Rough figures, taken from calculations and perturbed at random

1. α-quartz SiO2, substitutional sulfur on the oxygen sublattice next to an O_i interstitial: approximate HSE06 (remark: S_O–O_i(+2) has rearranged away from the named sites; the host may rearrange around S_O–O_i(+2)) binding energy (positive if they attract) (S_O(+1) + O_i(+1) → S_O–O_i(+2)) 2.76 eV
2. wurtzite AlN, one O atom in place of a host N atom adjacent to C on the N sublattice: approximate HSE06 energy lowering upon pairing, C_N(-1) + O_N(-1) → C_N–O_N(-2) -0.27 eV